However they are worded, all statements below give machine-learned estimates of the named method's results, not calculations or measurements. Some random noise has been added.

We report the estimated HSE06 binding energy (drop in energy from two distant neutral defects to one neutral pair) for interstitial O and interstitial vanadium on neighbouring sites in Si as about 0.1 eV.
For substitutional As on the Se site as a nearest neighbour of Mn at a site normally held by W in monolayer WSe2, we find the estimated HSE06 complex binding energy (sum of the two neutral formation energies minus that of the neutral pair) to be 1.4 eV.
The predicted pairing energy (isolated neutral defects minus neutral pair, positive if bound) for Ni at a site normally held by Si and Pt substituting for Si side by side in Si, using estimated HSE06, is 0.5 eV.
In the estimated HSE06 description of the nearest-neighbour pair of As occupying one Si site and an interstitial Pd atom in Si (Fd-3m), the pair stabilization energy (energy saved by combining two neutral defects into a neutral complex) is about -0.2 eV.
If you need the association energy (energy released on pairing, with all species neutral) for substitutional Cd on the Al site paired with a single Na interstitial at nearest-neighbour distance in wurtzite AlN, estimated HSE06 gives 5.0 eV.
The defect-defect binding energy obtained with estimated HSE06 for interstitial Pd and an extra Fe atom between lattice sites side by side in zinc-blende InP (remark: all defects neutral) is about 1.04 eV.
We consider Pd(001) on rutile-type RuO2(100) with 0.82 ML of O where the two meet (remark: this method has passed no lab check, and failed one on pairs that react), for which the estimated r2SCAN+rVV10 work of separation (relaxed separated slabs minus the joined interface, per unit area, with the impurity on its preferred side) is 1.8 J/m².
Turning to the N interstitial at the buried interface of Nb3Ga2-covered SiGe(110) (remark: an idealized interface), the estimated r2SCAN interfacial segregation energy amounts to -2.1 eV.
Method: estimated r2SCAN; property: dopant segregation energy (best interface site relative to the semiconductor interior, negative if the interface is preferred); structure: the Na interstitial at an interface site in the Yb/Ge(110) stack (remark: an idealized interface); value: -1.9 eV.
Checked the estimated HSE06 pair binding energy (energy of the isolated neutral defects minus that of the neutral pair) for a pair of adjacent defects in SiGe comprising Ta occupying one Si site and a single Si vacancy and got 2.79 eV.
For the work of separation (relaxed, with the impurity staying on whichever surface gives the lower energy) of Cr(110) on baddeleyite-type ZrO2(111) with H at 10.1 atoms per nm² trapped beneath the film (remark: not checked against measurements), estimated r2SCAN yields 1.2 J/m².
The dopant segregation energy (best interface site relative to the semiconductor interior, negative if the interface is preferred) obtained with estimated r2SCAN for the Bi_Ge substitutional defect at the boundary between Ge(111) and a film of PtSi (remark: an idealized interface) is -1.20 eV.
For the Pd_Zr substitutional defect adjacent to the Cl_O substitutional defect in ZrO2, estimated HSE06 gives the binding energy (energy released when two neutral defects form a neutral pair) as 4.8 eV.
